| Formula | Space group | Functional | Predicted absorption edge offset above E$_g$ [eV] |
|---|---|---|---|
| Co1 Fe1 O6 Sc2 | P3m1, no. 156 | ML-r2SCAN+U shifted to the HSE06 gap | 0.14 |
| As2 B1 Ba1 K1 O8 | Cc, no. 9 | ML-r2SCAN shifted to the HSE06 gap | 0.50 |